crystal	theory	remark	formation energy per atom [eV per atom]
amorphous Al–B (52 at.% Al and 48 at.% B)	ML-r2SCAN	a learned potential made the glass	0.0
amorphous Ta–B–C (78 at.% Ta, 17 at.% B and 5 at.% C)	ML-r2SCAN	a learned potential made the glass	-0.1